Estimates from a network trained on simulations:

formula  symmetry  case  theory  remark  result
In0.8125Ga0.1875As/InAs0.125P0.875 on InAs0.625P0.375(001)  -  -  ML-HSE06+SOC  this method failed a lab check  valence band discontinuity ΔEv (positive if higher in In0.8125Ga0.1875As) 0.29 eV
CaBe5Sb2Te5  #63  -  ML-r2SCAN+rVV10  -  estimated bandgap 0.71 eV
BaAu2SiSe4  #23  -  ML-r2SCANh  without LO-TO splitting  highest-frequency Γ mode without LO–TO splitting 404 1/cm
Co49Ti28Si11B12 metallic glass (at.%)  -  -  ML-r2SCAN  a learned potential made the glass  dens. 6.69 g/cm^3
Ba3CuTe2O9  #115  -  ML-r2SCAN  -  shear modulus of elasticity 55 GPa
Cs2Ga3AgGe2P6  I-42m  -  ML-r2SCAN+rVV10  without LO-TO splitting  highest-frequency Γ mode without LO–TO splitting 384 1/cm
Mg4Pm  Immm  -  ML-r2SCAN+rVV10  4f levels left out  estimated bandgap 0.00 eV
zirconium oxide (10-10) surface  #194  -  ML-r2SCAN+U  -  surface energy 0.84 J/m^2
V6Fe5Ni5Mo4  #129  -  ML-r2SCAN  -  shear modulus of elasticity 89 GPa
TlGa(SO4)2  P321  -  ML-r2SCAN+U  -  valence-band hole effective mass 4.4 m0
Y3SbO3  #12  point defect V_{Y}, at the chemical potential limit most favorable to the defect  ML-r2SCAN with HSE06 band edges  further charges may be stable  energy of defect formation with the Fermi level at the gap centre 0.18 eV
Sc (0001) deposited on BeAl2O4 (101) (olivine type)  -  -  ML-r2SCAN+rVV10  this method failed a lab check  work of separation (WoS) 2.26 J/m^2
amorphous Nb57Sn25Sb11In7 oxide  -  -  ML-r2SCAN+rVV10  a learned potential made the glass  elastic modulus (E) 85 GPa
trigonal Pr2O2Se (0001)/monoclinic In2Ge2O7 (010)  -  -  ML-r2SCAN+rVV10 with HSE06 band edges  4f levels left out  valence band discontinuity ΔEv (positive if higher in Pr2O2Se) 2.73 eV
a-In2O3-SnO2-Ga2O3 (molar ratio 54.5:37.4:8.1)  -  -  ML-r2SCAN+rVV10  a learned potential made the glass  formation energy relative to the pure elements -1.79 eV/atom
LaBiO3  #122  -  ML-r2SCAN+U  -  CBM effective mass 0.95 m0
Au4SiGe8  #88  -  ML-r2SCAN  -  estimated bandgap 0.00 eV
MnBa2In3  #8  -  ML-r2SCAN+rVV10  -  bulk modulus B0 34.2 GPa
Zr3Sn4  #12  -  ML-r2SCAN+rVV10  -  bulk modulus B0 98 GPa
Sm2O2(CeP2)  P-3m1  -  ML-r2SCAN  4f levels left out  estimated bandgap 0.74 eV
Ni2O9Pt  P4/mmm  -  ML-r2SCAN  -  estimated bandgap 0.00 eV
TaGeAs  #62  -  ML-PBEsol  -  shear modulus of elasticity 103 GPa
Na2Li2Sn3GeCl12  C2/c  -  ML-r2SCAN+rVV10  -  estimated bandgap 3.26 eV
Sr13GaSi6Ge15  #25  -  ML-r2SCAN  -  shear modulus of elasticity 32.9 GPa
Zn in hcp Co at 900 K  -  -  ML-r2SCAN  -  free energy change per solute atom on segregation from the bulk to grain boundaries -0.13 eV
PdSi on ZnO (0001)  -  -  ML-r2SCAN with HSE06 band edges  this method failed a lab check  electron barrier height -0.46 eV
amorphous B53Hf47 oxynitride with 21% N  -  -  ML-r2SCAN  a learned potential made the glass  static relative permittivity 11.9
hexagonal InGaO3 (0001)/zircon-type CaCrO4 (110)  -  -  ML-r2SCAN+rVV10 with HSE06 band edges  -  valence band discontinuity ΔEv (positive if higher in InGaO3) 0.70 eV
a-Al2O3–CaO–K2O–Ga2O3 (47.5 mol% Al2O3, 30.5 mol% CaO, 11 mol% K2O, 11 mol% Ga2O3)  -  -  ML-r2SCAN with HSE06's shift  a learned potential made the glass; this method failed a lab check  estimated optical band gap Eg from the Tauc plot 4.79 eV
Na2Ba3O4  #164  -  ML-r2SCAN+rVV10  -  estimated bandgap 3.05 eV
Fm-3m Cu(100) on Pnma Ba3GeO(010)  -  -  ML-r2SCAN+rVV10 with HSE06 band edges  this method failed a lab check  electron barrier height 0.71 eV
Sn4Mo3PtO12  #146  -  ML-HSE06  -  estimated bandgap 1.43 eV